Rough figures, taken from calculations and perturbed at random.

The approximate PBE0 prediction for the transition level above valence band (+1/-1) of Al on La's site next to Si on La's site in hexagonal La2O3 (P-3m1) is about 5.0 eV.
Applied to F on O's site next to La on Hf's site in HfO2 (Pca21) (remark: the host may rearrange around F_O–La_Hf(+2)), approximate DFT-r2SCAN gives the transition level above valence band (+2/+1) as 0.3 eV.
In the case of N on O's site next to Si on Hf's site in monoclinic HfO2 (P21/c) (remark: some electrons of N_O–Si_Hf(-2) may be the host's own), the transition level above valence band (-1/-2) from approximate DFT-HSE06 is 5.36 eV.
Approximate PBE0 puts the transition level above valence band (+1/0) for silicon replacing hafnium paired with silicon replacing hafnium in HfZrO4 (Pc, ordered alloy structure) at 1.35 eV.
Entry for Ga on Hf's site next to Ga on Hf's site in HfZrO4 (Pc, an ordered alloy) (remark: the host may rearrange around Ga_Hf–Ga_Hf(+1); a lower state of Ga_Hf–Ga_Hf(+1) may be missing; the host may rearrange around Ga_Hf–Ga_Hf(0)): approximate DFT-HSE06 transition level above valence band (+1/0) = 0.55 eV.
Entry for nitrogen replacing oxygen paired with niobium replacing hafnium in m-HfO2: approximate PBE0 transition level above valence band (+3/0) = 2.26 eV.
System: germanium replacing gallium paired with manganese replacing gallium in wurtzite GaN; functional: approximate DFT-r2SCAN; transition level above valence band (+1/0): about 1.2 eV.
Applied to a substitutional germanium atom paired with a substitutional oxygen atom in C (Fd-3m), approximate DFT-r2SCAN gives the transition level above valence band (+1/0) as 1.74 eV.
The approximate PBE0 transition level above valence band (+2/+1) for carbon replacing aluminum paired with lanthanum replacing aluminum in sapphire (Al2O3) is 1.34 eV.
If you need the transition level above valence band (+1/0) for a native carbon interstitial paired with a native carbon interstitial in 4H-SiC (P63mc), approximate DFT-HSE06 gives about 0.35 eV.
We consider hafnium replacing aluminum in θ-Al2O3, for which the approximate DFT-HSE06 transition level above valence band (0/-1) is about 5.8 eV.
In the approximate PBE0 description of silicon replacing yttrium paired with an oxygen vacancy in C-type Y2O3, the transition level above valence band (+3/+2) is about 4.3 eV.
Here the transition level above valence band (+2/+1) for Ca on Hf's site next to N on O's site in monoclinic HfO2 (P21/c) is given by approximate DFT-HSE06 as about 2.05 eV.
